{"compound": "AlFeZr₂", "space_group": "I4̄2d", "method": "ML-HSE06", "predicted VBM–CBM gap [eV]": 0.0}
{"compound": "Li₂Hf₃O₇", "space_group": "C2/m", "method": "ML-HSE06", "predicted VBM–CBM gap [eV]": 5.9}
{"compound": "Rb₂NaInO₃", "space_group": "Cmme", "method": "ML-HSE06", "predicted VBM–CBM gap [eV]": 3.4}
{"compound": "Mn2Te3Pd2O", "space_group": "P4/mmm", "method": "ML-HSE06", "predicted VBM–CBM gap [eV]": 0.0}
{"compound": "Y₂GeWO₆", "space_group": "P2₁/c", "method": "ML-HSE06", "predicted VBM–CBM gap [eV]": 1.5}
{"compound": "CuSbTe", "space_group": "C2/m", "method": "ML-HSE06", "predicted VBM–CBM gap [eV]": 0.0}
{"compound": "Ca₂AlSbO₆", "space_group": "P2₁/c", "method": "ML-HSE06", "predicted VBM–CBM gap [eV]": 5.2}
{"compound": "SrCaMnTe₃", "space_group": "Cmcm", "method": "ML-DD-r²SCANH with spin-orbit coupling", "predicted VBM–CBM gap [eV]": 2.4}
{"compound": "Tl₂Nb₄O₁₁", "space_group": "P2₁/m", "method": "ML-HSE06", "predicted VBM–CBM gap [eV]": 3.2}
{"compound": "CuCrTiS₄", "space_group": "P2", "method": "ML-DD-r²SCANH", "predicted VBM–CBM gap [eV]": 0.7}
{"compound": "Rb4LaLu3S8", "space_group": "Pmmn", "method": "ML-HSE06", "predicted VBM–CBM gap [eV]": 3.2}
{"compound": "BaCa₃Te₄O₁₆", "space_group": "P2", "method": "ML-HSE06", "predicted VBM–CBM gap [eV]": 4.2}
{"compound": "LiY(SeO4)2", "space_group": "I-4", "method": "ML-HSE06", "predicted VBM–CBM gap [eV]": 5.6}
{"compound": "Rb₄Si₃GeSb₄O₂₀", "space_group": "P2₁", "method": "ML-DD-r²SCANH with spin-orbit coupling", "predicted VBM–CBM gap [eV]": 6.2}
{"compound": "tin hexaselenohypodiphosphate (Sn₂P₂Se₆)", "space_group": "Pc", "method": "ML-G0W0 with spin-orbit coupling", "predicted VBM–CBM gap [eV]": 2.2}
{"compound": "Y2SnI8", "space_group": "C2/m", "method": "ML-HSE06", "predicted VBM–CBM gap [eV]": 2.7}
{"compound": "ordered ZnTe₀.₅S₀.₅", "space_group": "P4̄m2", "method": "ML-GW (G₀W₀@r²SCAN)", "predicted VBM–CBM gap [eV]": 2.2}
{"compound": "WN2", "space_group": "Fd-3m", "method": "ML-DD-r²SCANH with spin-orbit coupling", "predicted VBM–CBM gap [eV]": 1.5}
{"compound": "Cs₃K₂CuSb₂", "space_group": "R3̄m", "method": "ML-GW (G₀W₀@r²SCAN)", "predicted VBM–CBM gap [eV]": 1.9}
{"compound": "BiMgS2Br", "space_group": "C2/m", "method": "ML-HSE06+D3", "predicted VBM–CBM gap [eV]": 2.9}
{"compound": "Mo2CoB2", "space_group": "P4/mbm", "method": "ML-HSE06", "predicted VBM–CBM gap [eV]": 0.0}
{"compound": "Rb₂Ni₃S₄", "space_group": "Fmmm", "method": "ML-HSE06", "predicted VBM–CBM gap [eV]": 2.4}
{"compound": "Tl2UO6", "space_group": "P-1", "method": "ML-HSE06", "predicted VBM–CBM gap [eV]": 2.6}
{"compound": "BeAl₂GeN₄", "space_group": "P1̄", "method": "ML-DD-RSH-CAM", "predicted VBM–CBM gap [eV]": 6.0}